Surrogate-model predictions

With estimated HSE06 hybrid DFT, we obtain for a Ba dopant on a Si site paired with a F dopant on an O site in low quartz (silica) (remark: shallow levels aren't counted) a trap level Et − Ev (−/3−) of 7.31 eV.